Estimates for ideal, clean interfaces

At the ML-estimated r2SCAN+rVV10 level, a cubic ZrIr₃(100)/fcc Pt(111) stack shows a work of separation W_sep of 5.27 J m-2.
According to ML-estimated r2SCAN+rVV10, a trigonal SnSe₂(0001)/trigonal CaMg₂As₂(101̄1) stack has a work of separation W_sep of 0.45 J m-2.
At the ML-estimated r2SCAN+rVV10 level, Im-3m V(110) on P42/mnm CoGa3(100) shows a work of separation W_sep of 3.73 J m-2.
According to ML-estimated r2SCAN+rVV10, Fd-3m LaNi2(100) on Pnma Ru4Si3(001) has a work of separation W_sep of 3.46 J m-2.
At the ML-estimated r2SCAN+rVV10 level, Al(001) on ZrO₂(001) (baddeleyite type) (remark: this method failed a lab check: a work of adhesion's change between two substrates) shows a work of separation W_sep of 1.31 J m-2.
At the ML-estimated r2SCAN+rVV10 level, a fcc Pd(100)/orthorhombic Mo₂C(101) stack shows a work of separation W_sep of 4.2 J m-2.
At the ML-estimated r2SCAN+rVV10 level, a rhombohedral NaRhO₂(0001)/hexagonal GaN(0001)A stack shows a work of separation W_sep of 1.48 J m-2.
At the ML-estimated r2SCAN+rVV10 level, a CsCl-type PrHg(100)/bcc Na(100) stack shows a work of separation W_sep of 0.93 J m-2.
At the ML-estimated r2SCAN+rVV10 level, a hexagonal YB₂(101̄0)/SnSe(100) (Pnma) stack (remark: this method failed a lab check: work of separation) shows a work of separation W_sep of 1.86 J m-2.
At the ML-estimated r2SCAN+rVV10 level, a cubic TaC(100)/β-Mo₂N(101) stack shows a work of separation W_sep of 3.53 J m-2.
According to ML-estimated r2SCAN+rVV10, Fm-3m HgF2(100) on C2/m Sb2AsS2(20-1) has a work of separation W_sep of 0.66 J m-2.
According to ML-estimated r2SCAN+rVV10, an orthorhombic Ca₂Si(001)/tetragonal BaWO₄(112) stack has a work of separation W_sep of 1 J m-2.
At the ML-estimated r2SCAN+rVV10 level, Fm-3m Mg2Sn(110) on P63mc CdS(11-20) shows a work of separation W_sep of 0.65 J m-2.
According to ML-estimated r2SCAN+rVV10, a cubic YB₁₂(110)/rhombohedral RbErO₂(101̄4) stack (remark: this method failed a lab check: work of separation) has a work of separation W_sep of 1.63 J m-2.
According to ML-estimated r2SCAN+rVV10, Zr(0001) on Co2Si-structured Ni₂Si(210) (remark: this method has passed no lab check, and failed one on pairs that react) has a work of separation W_sep of 4.24 J m-2.
At the ML-estimated r2SCAN+rVV10 level, a hexagonal LiPd(101̄0)/rock-salt KI(100) stack (remark: this method failed a lab check: work of separation) shows a work of separation W_sep of 0.69 J m-2.
At the ML-estimated r2SCAN+rVV10 level, a rhombohedral Ba₂PCl(101̄4)/tetragonal NiF₂(100) stack shows a work of separation W_sep of 0.84 J m-2.
At the ML-estimated r2SCAN+rVV10 level, a tetragonal Pd₄S(100)/cubic GaN(110) stack (remark: this method failed a lab check: work of separation) shows a work of separation W_sep of 2.29 J m-2.
According to ML-estimated r2SCAN+rVV10, P63/mmc GaS(0001) on R-3m Bi2Te2Se(0001) has a work of separation W_sep of 0.2 J m-2.
At the ML-estimated r2SCAN+rVV10 level, an orthorhombic InS(100)/tetragonal Cu₂CdSnS₄(001) stack shows a work of separation W_sep of 0.28 J m-2.
According to ML-estimated r2SCAN+rVV10, a tetragonal TaO₂(101)/tetragonal Nb₅Ge₃(101) stack has a work of separation W_sep of 2.76 J m-2.
According to ML-estimated r2SCAN+rVV10, a MAX-phase V₂GaC(0001)/bcc W(110) stack has a work of separation W_sep of 6.06 J m-2.
At the ML-estimated r2SCAN+rVV10 level, P6/mmm LaZn5(10-10) on P4/nmm CaHBr(001) (remark: this method failed a lab check: work of separation) shows a work of separation W_sep of 0.37 J m-2.
At the ML-estimated r2SCAN+rVV10 level, a cubic TiN(100)/hexagonal NdGa₂(0001) stack shows a work of separation W_sep of 1.69 J m-2.
According to ML-estimated r2SCAN+rVV10, a tetragonal Pt₃Ge(101)/orthorhombic Pd₃Te₂(010) stack has a work of separation W_sep of 2.2 J m-2.
At the ML-estimated r2SCAN+rVV10 level, P4/mmm TaRu(101) on Fm-3m CdF2(110) (remark: this method failed a lab check: work of separation) shows a work of separation W_sep of 2.43 J m-2.
According to ML-estimated r2SCAN+rVV10, P-3m1 Sb2Te(0001) on Fm-3m ZrB12(111) has a work of separation W_sep of 1.21 J m-2.
According to ML-estimated r2SCAN+rVV10, a monoclinic Ni₃Sn₄(100)/orthorhombic NiGe(101) stack has a work of separation W_sep of 2.97 J m-2.
According to ML-estimated r2SCAN+rVV10, a cubic LaPb₃(111)/hexagonal GaS(0001) stack (remark: this method failed a lab check: work of separation) has a work of separation W_sep of 0.4 J m-2.
At the ML-estimated r2SCAN+rVV10 level, a hexagonal InGaO₃(0001)/InSe(0001) (P6₃/mmc) stack shows a work of separation W_sep of 0.26 J m-2.
According to ML-estimated r2SCAN+rVV10, P6/mmm NdGa2(0001) on P-3m1 ZrSe2(0001) (remark: this method failed a lab check: work of separation) has a work of separation W_sep of 1.73 J m-2.
At the ML-estimated r2SCAN+rVV10 level, Im-3m K(110) on I4/mmm Sr4As2O(101) (remark: this method failed a lab check: work of separation) shows a work of separation W_sep of 0.42 J m-2.